At the ML-r2SCAN level, 35.4Lu2O3-46.2HfO2-18.5La2O3 glass (mol%) (remark: a learned potential made the glass) shows a static dielectric constant of 18.8.
According to ML-r2SCAN+rVV10, Tl2PuO3 (Pnma) has a bulk modulus of 40.4 GPa.